# Estimates from a network trained on simulations

formula & space group & method & result \\
\hline
LiScHfZrS6 & R-3 & ML-r2SCAN+rVV10 & hole effective mass 0.8 m_0 \\
Pu$_6$OsBr$_{10}$ & P1, no. 1 & ML-r2SCAN+rVV10, without spin-orbit coupling, averaged at 300 K, over all directions & mean hole effective mass m$_h$* 10 m_0 \\